Machine-learning estimates, not calculations

film of Na(110) on MoB$_{2}$(01−12) by ML-r2SCAN+rVV10 (remark: this method has passed no lab check, and failed one on pairs that react) → work of separation 1.63 J/m²